Predictions of a model fitted to DFT for materials that may not exist:

ML-r2SCAN gives YNb₁₂Al₃ in Pmmm an estimated Eg of 0.00 eV. ML-r2SCAN gives LuU2O2Se3 in I4/mmm an enthalpy of formation of -2.63 eV/atom. ML-r2SCAN+rVV10 with HSE06 band edges predicts that the Ta₂O₅(111)–Nb(110) interface has a φBn of 0.66 eV. ML-r2SCAN predicts that W₇Mo₂₄Fe in Fm3̄m has an enthalpy of formation of 0.03 eV/atom. ML-r2SCAN gives LaYGa4Ir5 in R-3m a plasma frequency ωp of 4.18 eV. an ML model of the study of adsorption in HSE06+D4 (starting from r2SCAN's structures) gives the (100) TaWN₂ surface in C2/m a HSE06-D4 Ead of Cl of -1.87 eV. ML-r2SCAN gives a neutral missing barium atom in Ba₂CaWO₆ in P2₁/c (Ba-rich chemical potentials) a defect formation enthalpy ΔHf of 9.35 eV. ML-BEEF-vdW, on RPBE's structures predicts that the (101̄4) GaScC₂ surface in R3̄m has a ΔE_ads of O* (DFT, BEEF-vdW) of -1.09 eV. ML-r2SCAN with HSE06 band edges predicts that a silicon atom occupying an arsenic lattice site in B₆As in R3̄m (remark: further charges may be stable) has a charge-state transition level (0/1+) referenced to the VBM of 0.12 eV. ML-HSE06 gives CsRb₃Bi₄Te₈ in P6₃/mmc an optical permittivity ε_opt of 10.1. ML-r2SCAN predicts that amorphous Zn₀.₅Ga₀.₂₁In₀.₂₂W₀.₀₇O₁.₃₅ (remark: a learned potential made the glass) has a static dielectric constant ε0 of 14.3. ML-HSE06 gives a tin atom occupying an indium lattice site in CuMg₂InS₄ in I4̄2m (remark: further charges may be stable) a charge-state transition level (0/1+) referenced to the VBM of 1.72 eV.